Machine-learning estimates, not calculations

compound; method; remark; work of separation [J/m²]
Cu3Au(111) with a Ti6O(10-10) overlayer; ML-r2SCAN+rVV10; -; 3.45
I41/amd Sn(110) on Pmn21 Te2SO7(110); ML-r2SCAN+rVV10; this method failed a lab check: work of separation; 0.61
F-43m ScAuSn(110) on C2/m Ga2O3(100); ML-r2SCAN+rVV10; -; 0.87
Ga(010) in contact with Al2O3(0001) (corundum type); ML-r2SCAN+rVV10; this method failed a lab check: a work of adhesion's change between two substrates; 0.92